Values estimated by a neural network.

ML-r²SCAN run on Cr2MgTi4Zn (I-42d, No. 122) finished: enthalpy of formation = 0.1 eV/atom
ML-r²SCAN run on Gd2TiB2O8 (Pbcn) finished: enthalpy of formation = -3.3 eV/atom
ML-r²SCAN run on Cu6MgPt (P-6m2) finished: enthalpy of formation = -0.1 eV/atom
ML-r²SCAN+rVV10 run on Pd5S3 (P42212, No. 94) finished: enthalpy of formation = -0.3 eV/atom